Estimated by a model fitted to DFT

Q: What does surrogate r2SCAN+rVV10 give for AuSn (10-10) on top of Sr (10-11)?
A: The work of interfacial separation is 2.22 J/m2.

Q: What does surrogate r2SCAN+rVV10 give for Fd-3m ZrMo2(100) on Pm-3m LaMg(110)?
A: The work of interfacial separation is 2.71 J/m2.

Task: estimate the surrogate r2SCAN+rVV10 result for ZrGe₂ (001) on top of Os (0001).
Answer: work of interfacial separation 3.62 J/m2

Q: What does surrogate r2SCAN+rVV10 give for Ti₂AlC (0001) on top of BeTe (111)A (remark: this method failed a lab check: work of separation)?
A: The work of interfacial separation is 2.62 J/m2.

Q: What does surrogate r2SCAN+rVV10 give for Fm-3m ZrB12(111) on P63mc AlN(10-10) (remark: this method failed a lab check: work of separation)?
A: The work of interfacial separation is 2.89 J/m2.

Task: estimate the surrogate r2SCAN+rVV10 result for Si (110) on top of LiBr (110).
Answer: work of interfacial separation 0.57 J/m2

Task: estimate the surrogate r2SCAN+rVV10 result for P-31m PbSb2O6(10-12) on Fm-3m PbTe(100).
Answer: work of interfacial separation 0.63 J/m2

Task: estimate the surrogate r2SCAN+rVV10 result for Ag (100) on top of TiGa₃ (101).
Answer: work of interfacial separation 2.12 J/m2

Q: What does surrogate r2SCAN+rVV10 give for Ti₂InN (0001) on top of VIr₃ (110)?
A: The work of interfacial separation is 6.26 J/m2.

Q: What does surrogate r2SCAN+rVV10 give for Cmcm ScSi(010) on R-3m Bi3Se4(0001)?
A: The work of interfacial separation is 1.8 J/m2.

Task: estimate the surrogate r2SCAN+rVV10 result for ScAl₃ (100) on top of hexagonal NbN (10-10).
Answer: work of interfacial separation 3.26 J/m2

Task: estimate the surrogate r2SCAN+rVV10 result for WSi₂ (001) on top of MnPd (001).
Answer: work of interfacial separation 3.69 J/m2

Q: What does surrogate r2SCAN+rVV10 give for Fdd2 Y3Ge5(001) on R-3m KLaS2(10-14) (remark: this method failed a lab check: work of separation)?
A: The work of interfacial separation is 0.61 J/m2.

Task: estimate the surrogate r2SCAN+rVV10 result for F-43m InP(100) on I41/amd CaCrO4(101).
Answer: work of interfacial separation 0.87 J/m2

Q: What does surrogate r2SCAN+rVV10 give for Co₂Si (001) on top of TiSi (001)?
A: The work of interfacial separation is 3.47 J/m2.

Q: What does surrogate r2SCAN+rVV10 give for FeB (210) on top of SrHfO₃ (010) (remark: this method failed a lab check: work of separation)?
A: The work of interfacial separation is 1.33 J/m2.